Machine-learning estimates, not calculations

Calculations on cubic Rh(110) with a tetragonal TiGa$_{3}$(001) overlayer with ML-estimated r2SCAN+rVV10 yield a work per unit area to separate the interface into two free surfaces of 4.81 J m-2.
Calculations on orthorhombic V$_{3}$B$_{4}$(110) with a cubic PmPo(100) overlayer with ML-estimated r2SCAN+rVV10 yield a work per unit area to separate the interface into two free surfaces of 2.11 J m-2.
With ML-estimated r2SCAN+rVV10, we obtain for Pnma GeSe(001) on R-3c NdAlO3(01-12) a work per unit area to separate the interface into two free surfaces of 0.96 J m-2.
With ML-estimated r2SCAN+rVV10, we obtain for tetragonal FePd(101) with a rhombohedral Ti$_{5}$Al$_{2}$C$_{3}$(0001) overlayer a work per unit area to separate the interface into two free surfaces of 4.49 J m-2.
Calculations on orthorhombic IrSi(011) with a trigonal ZrTe$_{2}$(0001) overlayer with ML-estimated r2SCAN+rVV10 yield a work per unit area to separate the interface into two free surfaces of 0.68 J m-2.
With ML-estimated r2SCAN+rVV10, we obtain for R-3m Bi(0001) on P-6m2 NbN(10-10) a work per unit area to separate the interface into two free surfaces of 0.55 J m-2.
Calculations on orthorhombic Ga(001) with a tetragonal Ta$_{2}$Si(112) overlayer with ML-estimated r2SCAN+rVV10 yield a work per unit area to separate the interface into two free surfaces of 3.26 J m-2.
Calculations on tetragonal Dy$_{2}$O$_{2}$Te(102) with an orthorhombic CuSbS$_{2}$(100) overlayer with ML-estimated r2SCAN+rVV10 yield a work per unit area to separate the interface into two free surfaces of 0.83 J m-2.